Surrogate-model predictions

polar orthorhombic HfO2 (Pca21), interstitial C next to interstitial Ni by estimated HSE06 (remark: shallow levels aren't counted) -> transition level below conduction band (0/-2) 2.32 eV